Estimates, from a fitted model

For each compound: ML-estimated C44 [GPa]; ML-estimated θ_D [kelvin]; ML-estimated modulus of elasticity [gigapascals]
Ga₃AsSe₃ is 31.3 260 66
Fe₀.₅₈Ni₀.₄₂ is 97 380 153
WCu is 113 360 249